Output of a DFT surrogate for known or invented materials:

Calculations on the (104) surface plane of Al5Fe2Pd4Si4 (P4/mmm) with ML-r2SCAN meta-GGA yield a r²SCAN ΔE_ads(H) of -0.40 eV.
Calculations on amorphous S63Si37 with an ML model of a learned potential yield a mass density of 1.79 g cm⁻³.